{"compound": "amorphous Al61Ti22La17 oxide", "method": "ML-r²SCAN", "remark": "a learned potential made the glass", "static dielectric constant": 15}
{"compound": "bilayer CrSiTe3", "method": "ML-r2SCAN+rVV10", "remark": "this method failed a lab check", "work of separation [J/m²]": 0.27}
{"compound": "orthorhombic RbO(001)/orthorhombic Ag2GeS3(110) interface", "method": "ML-r2SCAN+rVV10", "remark": "this method failed a lab check", "work of separation [J/m²]": 0.5}
{"compound": "(110)-oriented In1 Mg1 Rh2 surface", "space_group": "P4/mmm", "method": "ML-r²SCAN", "work function [eV]": 4.4}
{"compound": "Dy8 Ga2 In1", "space_group": "C2/m", "method": "ML-r²SCAN", "bulk modulus [GPa]": 53}
{"compound": "amorphous Te-Ga-As (13 at.% Ga and 7 at.% As, balance Te)", "method": "ML-r2SCAN+D3", "remark": "a learned potential made the glass", "formation energy [eV/atom]": 0.0}
{"compound": "tungsten containing dissolved palladium at 750 kelvin", "method": "ML-r²SCAN", "free energy of segregation to grain boundaries [eV]": -1.5}
{"compound": "crystalline Ta3V on amorphous ZrO2 with 4.5 O/nm² between them", "method": "ML-r²SCAN", "remark": "a learned potential made the glass; this method failed a lab check", "effective work function [eV]": 3.8}
{"compound": "Bi", "space_group": "R-3m", "system": "Nb as a dilute alloying solute", "method": "ML-r2SCAN+rVV10", "heat of solution from its element [eV]": 2.6}
{"compound": "ML GaTe in contact with Rh(111)", "method": "ML-r2SCAN+rVV10 with HSE06 band edges", "remark": "this method failed a lab check", "electron barrier [eV]": 0.9}
{"compound": "amorphous S-Te-Ge (28 at.% Te and 6 at.% Ge, balance S)", "method": "ML-r2SCAN+rVV10", "remark": "a learned potential made the glass", "Young's modulus [GPa]": 14}
{"compound": "O8 P2 Rb3 Yb1", "space_group": "C2/m", "method": "ML-r²SCAN", "hole mass [m_e]": 11}
{"compound": "Tl2U2O7", "space_group": "Imma", "system": "H on O's site", "method": "an ML model of the study of a defect (r2SCAN, against HSE06's band edges)", "remark": "further charges may be stable", "defect's formation energy in mid-gap, under the growth that favours it [eV]": 0.7}
{"compound": "C2 Hf4 In1 Sn1", "space_group": "P-6m2", "method": "ML-r²SCAN", "energy of formation [eV per atom]": -0.8}
{"compound": "Sc4Cr4Ga", "space_group": "C2/m", "method": "ML-r²SCAN", "predicted band gap [eV]": 0.0}
{"compound": "La2AlPb", "space_group": "P21/m", "method": "ML-r²SCAN", "predicted band gap [eV]": 0.0}